This document contains no calculations or measurements, only machine-learned estimates of what each named method would give. Some random noise has been added.

Result for the Ta_i defect at the plane of contact between LaRh2 and SiGe(001) (remark: an idealized interface), ML-predicted r2SCAN level, segregation energy (best interface site versus semiconductor bulk, negative values favour pile-up): -1.7 eV.
Here the minimum segregation energy (interface minus semiconductor interior, at the most favourable site) for the amorphous Y0.8Sr0.2O1.4/Si(001) interface with Sb substituting for Si (remark: an idealized interface; a learned potential made the glass) is given by ML-predicted r2SCAN as -0.1 eV.
For the interface segregation energy (lowest-energy interface site minus semiconductor bulk site) for the Te-on-Si substitution placed at the WB-on-Si(001) interface (remark: an idealized interface), the ML-predicted r2SCAN value is -1.4 eV.
The value we adopt for the ML-predicted r2SCAN interface segregation energy (lowest-energy interface site minus semiconductor bulk site) of one Zn atom in place of a host Si atom placed at the Mg-on-SiGe(001) interface (remark: an idealized interface) is -1.7 eV.
The table lists the ML-predicted r2SCAN dopant segregation energy (best interface site relative to the semiconductor interior, negative if the interface is preferred) for the Te_Si substitutional defect at the junction of amorphous Mg0.8Al0.2O1.1 and Si(001) (remark: an idealized interface; a learned potential made the glass) as -0.5 eV.
Here the interfacial segregation energy for V on Si(110) with one Cr atom in an interstitial position at the interface (remark: an idealized interface) is given by ML-predicted r2SCAN as -2.87 eV.
The predicted segregation energy (energy change on moving the dopant from inside the semiconductor to its most stable interface site) for substitutional Sn at the Ge(111) face beneath a layer of Pt3Si (remark: an idealized interface), using ML-predicted r2SCAN, is about -0.7 eV.
Property: segregation energy per atom (most stable interface position minus a position inside the semiconductor); system: one Sn atom in place of a host Ge atom located at the Ge(001)/amorphous PrYO3 boundary (remark: an idealized interface; a learned potential made the glass); ML-predicted r2SCAN value: about 0.12 eV.
For reference, the ML-predicted r2SCAN interface segregation energy for substitutional B on the Si site in the interfacial region of V/SiGe(001) (remark: an idealized interface) is -0.59 eV.
In the ML-predicted r2SCAN description of Sb on the Si sublattice at the interface that SiGe(110) forms with NbGe2 (remark: an idealized interface), the segregation energy (minimum dopant energy over interface sites minus its energy within the semiconductor) is -1.4 eV.
In the ML-predicted r2SCAN description of a single S atom replacing Si located at the Si(001)/Rh2Ge boundary (remark: an idealized interface), the energy of segregation (dopant at the optimal interface site minus dopant in the semiconductor) is -2.2 eV.
Entry for an interstitial Au atom where Mo3Ge meets Si(001) (remark: an idealized interface): ML-predicted r2SCAN segregation energy (minimum dopant energy over interface sites minus its energy within the semiconductor) = about -2.4 eV.
The ML-predicted r2SCAN prediction for the best-site segregation energy of Si occupying one Ge site at an interface site in the Hf (hcp)/Ge(110) stack (remark: an idealized interface) is -0.2 eV.
For an extra Hf atom between lattice sites at the interface of Ge(111) with an overlayer of Ta (bcc) (remark: an idealized interface), the best-site segregation energy (interface minus semiconductor interior) at the ML-predicted r2SCAN level of theory is -2.3 eV.
Going by ML-predicted r2SCAN, the energy of segregation (dopant at the optimal interface site minus dopant in the semiconductor) for an interface between ZrNi2Ga (relaxed from COD 1522464) and SiGe(001) containing a substitutional N atom (remark: an idealized interface) should be about -2.4 eV.
Turning to substitutional Te at the boundary between Ge(110) and a film of NiSi (remark: an idealized interface), the ML-predicted r2SCAN interfacial segregation energy amounts to -2.26 eV.
